{"compound": "KBrO3 (potassium bromate)", "space_group": "#143", "method": "ML-r2SCAN", "frequency of the strongest IR mode [cm⁻¹]": 758}
{"compound": "CaSr2F6", "space_group": "#12", "method": "ML-r2SCAN", "frequency of the strongest IR mode [cm⁻¹]": 258}
{"compound": "Rb3As", "space_group": "P63/mmc", "method": "ML-r2SCAN", "frequency of the strongest IR mode [cm⁻¹]": 87}
{"compound": "NaFeH3", "space_group": "#221", "method": "ML-r2SCAN+U and HSE06", "frequency of the strongest IR mode [cm⁻¹]": 1509}
{"compound": "Mg4P6N12Se", "space_group": "#217", "method": "ML-r2SCAN", "frequency of the strongest IR mode [cm⁻¹]": 981}
{"compound": "NH4VO3", "space_group": "#57", "method": "ML-r2SCAN+rVV10 and r2SCAN", "frequency of the strongest IR mode [cm⁻¹]": 3085}
{"compound": "AlInGeF10", "space_group": "#7", "method": "ML-r2SCAN", "frequency of the strongest IR mode [cm⁻¹]": 628}
{"compound": "Nb3Au(PO4)6", "space_group": "#26", "method": "ML-r2SCAN", "frequency of the strongest IR mode [cm⁻¹]": 940}